Approximate values from a learned model for possibly hypothetical materials (not first-principles results)

Q: What does ML-r2SCAN+rVV10 give for TlBiGeS4 in P-1, no. 2?
A: The effective mass of electrons is 0.55 mₑ.